Output of a DFT surrogate for real and hypothetical materials (not simulated directly).

ML-r2SCAN predicts that Ag$_{2}$W$_{5}$S$_{12}$ (No. 3) (at a temperature of 300 K) has a lattice contribution to thermal conductivity in the isotopically pure limit of 5 W m⁻¹ K⁻¹.
ML-r2SCAN predicts that RbCuWTe$_{4}$ (No. 160) (at a temperature of 300 K) has a lattice contribution to thermal conductivity in the isotopically pure limit of 0.5 W m⁻¹ K⁻¹.
ML-r2SCAN+rVV10 gives Rb$_{2}$Sr$_{3}$Cu$_{2}$Te$_{2}$S$_{10}$ (No. 12) (at a temperature of 300 K) a lattice contribution to thermal conductivity in the isotopically pure limit of 0.8 W m⁻¹ K⁻¹.
ML-r2SCAN+rVV10 gives WMoSe$_{3}$S (No. 187) (at a temperature of 300 K) a lattice contribution to thermal conductivity in the isotopically pure limit of 55 W m⁻¹ K⁻¹.
ML-r2SCAN+rVV10 gives BeSiFe$_{2}$ (No. 122) an isotopically pure average lattice thermal conductivity at 300 K (r2SCAN, BTE) of 40 W m⁻¹ K⁻¹.
ML-r2SCAN predicts that Pb$_{2}$As$_{3}$O$_{6}$Cl (No. 62) (temperature: 300) has an isotopically pure average lattice thermal conductivity at 300 K (r2SCAN, BTE) of 0.7 W m⁻¹ K⁻¹.
ML-r2SCAN predicts that YInGe$_{2}$Te$_{4}$ (No. 156) (temperature: 300) has an isotopically pure average lattice thermal conductivity at 300 K (r2SCAN, BTE) of 1.1 W m⁻¹ K⁻¹.
ML-r2SCAN+rVV10 predicts that Mg$_{3}$VCu$_{3}$Au$_{2}$O$_{12}$ (No. 63) (temperature: 300) has an isotopically pure average lattice thermal conductivity at 300 K (r2SCAN, BTE) of 5 W m⁻¹ K⁻¹.
ML-r2SCAN+D4 predicts that Ba$_{2}$MgSiP$_{3}$ (No. 196) has an isotopically pure average lattice thermal conductivity at 300 K (r2SCAN, BTE) of 2.0 W m⁻¹ K⁻¹.
ML-r2SCAN gives Nd$_{4}$Si$_{2}$PO$_{8}$Cl (No. 11) an isotopically pure average lattice thermal conductivity at 300 K (r2SCAN, BTE) of 1.7 W m⁻¹ K⁻¹.
ML-r2SCAN predicts that CdNd$_{2}$O$_{4}$ (No. 227) has an isotopically pure average lattice thermal conductivity at 300 K (r2SCAN, BTE) of 8 W m⁻¹ K⁻¹.
ML-r2SCAN predicts that Cd$_{2}$Sn$_{2}$AsP$_{3}$ (No. 5) has an isotopically pure average lattice thermal conductivity at 300 K (r2SCAN, BTE) of 13 W m⁻¹ K⁻¹.
ML-r2SCAN predicts that LiAuO$_{2}$ (No. 14) has an isotopically pure average lattice thermal conductivity at 300 K (r2SCAN, BTE) of 6 W m⁻¹ K⁻¹.
ML-r2SCAN gives MgHfIrAl (No. 216) (at a temperature of 300 K) a lattice contribution to thermal conductivity in the isotopically pure limit of 9 W m⁻¹ K⁻¹.
ML-r2SCAN+rVV10 predicts that Cu$_{2}$GaAlSe$_{4}$ (No. 82) has an isotopically pure average lattice thermal conductivity at 300 K (r2SCAN, BTE) of 7 W m⁻¹ K⁻¹.
ML-r2SCAN+rVV10 gives Bi$_{2}$Te$_{3}$ (No. 167) (at a temperature of 300 K) a lattice contribution to thermal conductivity in the isotopically pure limit of 1.2 W m⁻¹ K⁻¹.
ML-r2SCAN+rVV10 predicts that CaV2O2F8 (C2/m) (at 300 K) has a lattice contribution to thermal conductivity in the isotopically pure limit of 1.2 W m⁻¹ K⁻¹.
ML-r2SCAN gives YAgMgF6 (P42nm) (at 300 K) a lattice contribution to thermal conductivity in the isotopically pure limit of 1.7 W m⁻¹ K⁻¹.
ML-r2SCAN+U predicts that NiO$_{2}$ (No. 87) (at a temperature of 300 K) has a lattice contribution to thermal conductivity in the isotopically pure limit of 118 W m⁻¹ K⁻¹.
ML-r2SCAN+rVV10 predicts that Cs2MgZnAs2 (P-4m2) (temperature: 300) has an isotopically pure average lattice thermal conductivity at 300 K (r2SCAN, BTE) of 1.8 W m⁻¹ K⁻¹.
ML-r2SCAN predicts that Mg$_{4}$InGa$_{7}$BP$_{7}$ (No. 1) has an isotopically pure average lattice thermal conductivity at 300 K (r2SCAN, BTE) of 4 W m⁻¹ K⁻¹.
ML-r2SCAN+rVV10 gives NaBa3SrSiS4 (I-4) an isotopically pure average lattice thermal conductivity at 300 K (r2SCAN, BTE) of 2.0 W m⁻¹ K⁻¹.
ML-r2SCAN predicts that Ga$_{2}$Sn$_{2}$Se$_{5}$ (No. 33) has an isotopically pure average lattice thermal conductivity at 300 K (r2SCAN, BTE) of 1.0 W m⁻¹ K⁻¹.
ML-r2SCAN gives BaHo$_{2}$Ti$_{2}$O$_{8}$ (No. 147) (at a temperature of 300 K) a lattice contribution to thermal conductivity in the isotopically pure limit of 2.7 W m⁻¹ K⁻¹.